Learned estimates of DFT results for real and hypothetical materials

With ML-r²SCAN, we obtain for orthorhombic Na$_{3}$PaO$_{4}$ (Cmmm, orthorhombic) an estimated direct band gap with SOC of 3.36 eV.
With ML-GW (G0W0 from r2SCAN), we obtain for orthorhombic Ba$_{3}$Ra$_{3}$W$_{2}$O$_{12}$ (Cmmm, orthorhombic) an estimated direct band gap with SOC of 4.56 eV.
Calculations on KCs(SH)2 (I4/m) with ML-HSE yield an estimated direct band gap with SOC of 4.61 eV.
Calculations on HfNI (Pmmn) with ML-GW (G0W0 from r2SCAN) yield an estimated direct band gap with SOC of 3.03 eV.
Calculations on Zn2PCl (R-3m) with ML-HSE yield an estimated direct band gap with SOC of 2.69 eV.
Calculations on orthorhombic GaGeCl (Cmcm, orthorhombic) with ML-r2SCAN+rVV10 yield an estimated direct band gap with SOC of 0.54 eV.
Calculations on orthorhombic AuAlS$_{2}$ (Ibam, orthorhombic) with ML-HSE yield an estimated direct band gap with SOC of 2.22 eV.
Calculations on rhombohedral RbNa$_{2}$SbCl$_{6}$ (R3, rhombohedral) with ML-HSE yield an estimated direct band gap with SOC of 4.37 eV.